Estimates from a network trained on simulations for materials that may not exist (not simulated directly).

| Crystal | Space group | System | Theory | Result |
|---|---|---|---|---|
| orthorhombic RhCo$_5$ | Amm2 | - | ML-DFT-PBEsol | phonon-limited resistivity at 300 K 6.6 μΩ cm |
| Y4CoAl | F-43m | Al and Co on each other's sites, charge: 0 | ML-DFT-r2SCAN | energy to exchange two nearby atoms 1.00 eV |